Machine-learning estimates, not calculations

1. tetragonal Cr5B3(001) grown on orthorhombic Ru5Si3(010): estimated r²SCAN+rVV10 W_sep 5.61 J m-2